Machine-learning estimates, not calculations

- film of ScB₁₂(111) on PbSe(111): ML-estimated r2SCAN+rVV10 (remark: this method failed a lab check: work of separation) work of separation 0.83 J/m2
- Fm-3m K2PtCl6(111) on R-3m CuInO2(01-12): ML-estimated r2SCAN+rVV10 work of separation 0.71 J/m2
- film of Ni₃Se₂(011̄2) on RbHoSe₂(101̄4): ML-estimated r2SCAN+rVV10 (remark: this method failed a lab check: work of separation) work of separation 0.42 J/m2
- film of BaSiF₆(101̄0) on monoclinic HfZrO₄(001) [ferroelectric hafnia (100)]: ML-estimated r2SCAN+rVV10 work of separation 0.66 J/m2
- film of TaAs(001) on KTaO₃(100): ML-estimated r2SCAN+rVV10 (remark: this method failed a lab check: work of separation) work of separation 0.44 J/m2
- Cu(001)–lithiophosphate-type Li₃PO₄(110) interface: ML-estimated r2SCAN+rVV10 (remark: this method failed a lab check: a work of adhesion's change between two substrates) work of separation 0.6 J/m2
- film of YPt₂(100) on Er(101̄0): ML-estimated r2SCAN+rVV10 work of separation 3.67 J/m2
- Cmcm TiSi2(021) on P-3m1 CaI2(0001): ML-estimated r2SCAN+rVV10 (remark: this method failed a lab check: work of separation) work of separation 0.2 J/m2
- film of Ta₃B₂(110) on SrAu₂O₄(112): ML-estimated r2SCAN+rVV10 (remark: this method failed a lab check: work of separation) work of separation 6.13 J/m2
- Im-3m Nb(111) on Pm-3m ScPt3(111): ML-estimated r2SCAN+rVV10 work of separation 3.95 J/m2
- Fd-3m Ti2C(110) on Im-3m Fe(100): ML-estimated r2SCAN+rVV10 work of separation 3.93 J/m2
- film of RbTbS₂(101̄1) on RbTmS₂(101̄1): ML-estimated r2SCAN+rVV10 work of separation 1.02 J/m2